Surrogate-model predictions

Within ML-estimated r²SCAN+rVV10, La(001) bonded to ZrN(001) (rock salt structure) (remark: this method has passed no lab check, and failed one on pairs that react) is found to have a W$_{sep}$ of 1.87 J/m².
Within ML-estimated r²SCAN+rVV10, ZrNi$_3$(10-10) on an AuZn(110) substrate is found to have a W$_{sep}$ of 3.36 J/m².
Within ML-estimated r²SCAN+rVV10, C2/m NbSb2(20-1) on Cmc21 Gd3GaO6(110) (remark: this method failed a lab check: work of separation) is found to have a W$_{sep}$ of 0.56 J/m².
Sc(0001) bonded to LaScO$_3$(001) (orthorhombic perovskite structure) was studied in ML-estimated r²SCAN+rVV10 (remark: this method failed a lab check: a work of adhesion's change between two substrates), where its W$_{sep}$ equals 2.15 J/m².
Within ML-estimated r²SCAN+rVV10, Ir$_3$Ge$_7$(100) on a Cu$_2$CdSiTe$_4$(001) substrate (remark: this method failed a lab check: work of separation) is found to have a W$_{sep}$ of 1.1 J/m².
Within ML-estimated r²SCAN+rVV10, TaB$_2$(10-11) on an YRh$_2$(110) substrate is found to have a W$_{sep}$ of 3.66 J/m².
Within ML-estimated r²SCAN+rVV10, TaIr$_3$(100) on an orthorhombic perovskite BaTiO$_3$(100) substrate (remark: this method failed a lab check: work of separation) is found to have a W$_{sep}$ of 3.77 J/m².
Within ML-estimated r²SCAN+rVV10, Ir(111) on a ZnSe(110) substrate (remark: this method failed a lab check: work of separation) is found to have a W$_{sep}$ of 1.63 J/m².
ErSb(100) on a BeSe(110) substrate was studied in ML-estimated r²SCAN+rVV10 (remark: this method failed a lab check: work of separation), where its W$_{sep}$ equals 0.42 J/m².
Within ML-estimated r²SCAN+rVV10, Tl2PtCl6(110) on an AlAs(110) substrate is found to have a W$_{sep}$ of 0.45 J/m².
Within ML-estimated r²SCAN+rVV10, HfRu(110) on a ZrGeTe$_4$(010) substrate (remark: this method failed a lab check: work of separation) is found to have a W$_{sep}$ of 1.83 J/m².
Within ML-estimated r²SCAN+rVV10, ThRh$_3$(100) on a SrO(100) substrate (remark: this method failed a lab check: work of separation) is found to have a W$_{sep}$ of 1.47 J/m².
Within ML-estimated r²SCAN+rVV10, Im-3m Nb(110) on Pnma TiSi(210) is found to have a W$_{sep}$ of 3.74 J/m².
HfSi$_2$(021) on a Pt(111) substrate was studied in ML-estimated r²SCAN+rVV10, where its W$_{sep}$ equals 4.56 J/m².
ZrB$_{12}$(100) on a Nb(100) substrate was studied in ML-estimated r²SCAN+rVV10, where its W$_{sep}$ equals 5.21 J/m².
Au(100) on a hexagonal La(0001) substrate was studied in ML-estimated r²SCAN+rVV10, where its W$_{sep}$ equals 3.22 J/m².
Al(111) bonded to PdCoO$_2$(01−12) (delafossite structure) was studied in ML-estimated r²SCAN+rVV10 (remark: this method has passed no lab check, and failed one on pairs that react), where its W$_{sep}$ equals 2.57 J/m².
Within ML-estimated r²SCAN+rVV10, ErMg(110) on a Cd(0001) substrate is found to have a W$_{sep}$ of 1.82 J/m².
Within ML-estimated r²SCAN+rVV10, Fm-3m ThN(100) on P-6m2 NbN(10-10) is found to have a W$_{sep}$ of 2.74 J/m².
PrPt$_2$(100) on a Ni$_2$Ge(001) substrate was studied in ML-estimated r²SCAN+rVV10, where its W$_{sep}$ equals 3.39 J/m².
LaSe(100) on a TaN(10-10) [P-6m2] substrate was studied in ML-estimated r²SCAN+rVV10, where its W$_{sep}$ equals 2 J/m².
AgGaTe$_2$(110) on a RbI(110) substrate was studied in ML-estimated r²SCAN+rVV10, where its W$_{sep}$ equals 0.23 J/m².
Pt$_3$Ge(112) on a LaTaO$_4$(001) substrate was studied in ML-estimated r²SCAN+rVV10 (remark: this method failed a lab check: work of separation), where its W$_{sep}$ equals 1.27 J/m².
Within ML-estimated r²SCAN+rVV10, Co$_2$B(101) on a Na$_2$O(110) substrate (remark: this method failed a lab check: work of separation) is found to have a W$_{sep}$ of 1.62 J/m².
Fddd TiSi2(010) on P21/m TiS3(001) was studied in ML-estimated r²SCAN+rVV10 (remark: this method failed a lab check: work of separation), where its W$_{sep}$ equals 1.22 J/m².
Within ML-estimated r²SCAN+rVV10, Cu$_2$HgSiTe$_4$(110) on an InP(110) substrate is found to have a W$_{sep}$ of 0.83 J/m².
Ir(001) on BaO(110) (rock salt structure) was studied in ML-estimated r²SCAN+rVV10 (remark: this method failed a lab check: a work of adhesion's change between two substrates), where its W$_{sep}$ equals 1.62 J/m².
Within ML-estimated r²SCAN+rVV10, MgSiN$_2$(100) on an AlGaN$_2$(010) [wurtzite (10-10)] substrate is found to have a W$_{sep}$ of 4.13 J/m².
Within ML-estimated r²SCAN+rVV10, Mg(0001) on a Ba$_3$MgNb$_2$O$_9$(0001) substrate (remark: this method failed a lab check: work of separation) is found to have a W$_{sep}$ of 1.21 J/m².
Within ML-estimated r²SCAN+rVV10, trigonal GeO$_2$(10-10) on a HfO$_2$(011) [Pbca] substrate is found to have a W$_{sep}$ of 2.87 J/m².
ZrB$_2$(10-11) on a cubic TaN(100) substrate was studied in ML-estimated r²SCAN+rVV10, where its W$_{sep}$ equals 3.13 J/m².
Within ML-estimated r²SCAN+rVV10, CuInTe$_2$(110) on a PbF$_4$(001) substrate is found to have a W$_{sep}$ of 1.14 J/m².